{"compound": "triclinic Li2PuRb2S2Te5", "space_group": "P-1", "method": "ML-r²SCAN + SOC", "r2SCAN band gap with spin-orbit coupling [eV]": 0.21}
{"compound": "tetragonal Sc-Zn-Cu-Pt compound Sc3Zn11CuPt6", "space_group": "P4/m", "method": "ML-DFT (r2SCAN)", "estimated E_gap with SO coupling [eV]": 0.00}
{"compound": "Mg3Zn3Cd4Te3S7", "space_group": "P21", "method": "ML-r²SCAN+rVV10 and r²SCAN", "electron polaron binding energy [meV]": 20}
{"compound": "Pnma SrCaSn(100) covered by F-43m GaSb(111)A", "method": "ML-r²SCAN+rVV10", "interface dipole barrier [eV]": 2.05}
{"compound": "triclinic AgAlO8Po3", "space_group": "P-1", "system": "calculated at 300 K", "method": "ML-DFT (r2SCAN)", "median mean free path (MFP) of heat-conducting phonons [nm]": 9.0}
{"compound": "monoclinic ClO4STlZn", "space_group": "P21/c", "method": "ML-DFT (r2SCAN)", "lattice vibrational free energy at 200 K [meV per atom]": 45.3}
{"compound": "monoclinic O5Sn6Te", "space_group": "C2/m", "method": "ML-r²SCAN+rVV10 shifted to the HSE06 gap", "lowest photon energy with direct absorption coefficient α_dir ≥ 10 μm⁻¹ [eV]": 1.89}
{"compound": "tetragonal OSe2TeZn4", "space_group": "I-42m", "method": "ML-DFT (r2SCAN)", "ab-plane effective electron mass [m_e]": 0.132}
{"compound": "hexagonal cesium nickel oxide (CsNiO2)", "space_group": "P63/mmc", "method": "ML-DFT (r2SCAN)", "highest lattice vibrational frequency [cm^-1]": 713}
{"compound": "trigonal Hf-Zr-V-W compound Hf6Zr5V31W18", "space_group": "P-3m1", "method": "ML-DFT (r2SCAN)", "minimum unscreened ħω_p over polarizations [eV]": 2.54}
{"compound": "Ge16H17NO4SZn", "space_group": "P21", "method": "ML-r²SCAN+rVV10 shifted to the HSE06 gap", "lowest photon energy with direct absorption coefficient α_dir ≥ 10 μm⁻¹ [eV]": 3.19}
{"compound": "triclinic copper aluminum oxide (Cu3Al4O8)", "space_group": "P-1", "method": "ML-r²SCAN+U", "splitting between the top valence band and the next same-spin band [eV]": 0.069}
{"compound": "rhombohedral AsCsF6Fr2", "space_group": "R-3", "method": "ML-DFT (r2SCAN)", "ab-plane effective electron mass [m_e]": 1.66}
{"compound": "monoclinic CaF8O2V2", "space_group": "C2/m", "method": "ML-r²SCAN + SOC", "conduction band spin splitting parameter α_c [eV Å]": 0.0000}
{"compound": "monoclinic Ag-Ir-Pt compound Ag5Ir2Pt5", "space_group": "C2/m", "method": "ML-DFT (r2SCAN)", "450 nm reflectance [%]": 63.7}
{"compound": "non-crystalline Si0.8Ca0.2O1.494N0.204", "method": "ML-r²SCAN+rVV10", "remark": "a learned potential made the glass", "mean cationic coordination number ⟨CN⟩": 4.37}
{"compound": "Na2S4O13", "space_group": "P-1", "method": "ML-r²SCAN shifted to the HSE06 gap", "lowest photon energy with direct absorption coefficient α_dir ≥ 10 μm⁻¹ [eV]": 8.87}
{"compound": "triclinic Fe2NiO24Sn7V3", "space_group": "P1", "method": "ML-hybrid DFT (HSE06)", "electronic zero-frequency reflectivity R(0)": 0.137}
{"compound": "YPt2Fe", "space_group": "P4/mmm", "method": "ML-DFT (r2SCAN)", "position of the lowest plasmon resonance [eV]": 12.6}
{"compound": "rhombohedral barium lead vanadium oxide (Ba2PbV2O8)", "space_group": "R3m", "method": "ML-r²SCAN shifted to the HSE06 gap + SOC", "estimated excess of the optical onset over the energy gap [eV]": 0.060}
{"compound": "rhombohedral rubidium lanthanum neptunium sulfide (Rb4La3NpS8)", "space_group": "R-3m", "method": "ML-r²SCAN+rVV10", "separation between the lowest conduction band and the next one of the same spin [eV]": 0.04}
{"compound": "monoclinic indium zirconium selenide (InZr2Se4)", "space_group": "P2/m", "method": "ML-DFT (r2SCAN)", "633 nm reflectance [%]": 34.0}
{"compound": "monoclinic manganese chromium cobalt oxide (MnCrCo2O6)", "space_group": "C2/m", "method": "ML-r²SCAN+U", "single-crystal elastic constant C66 [GPa]": 89.7}
{"compound": "rhombohedral magnesium indium carbide (Mg5In2C3)", "space_group": "R-3m", "method": "ML-DFT (r2SCAN)", "single-crystal elastic constant C12 [GPa]": 48}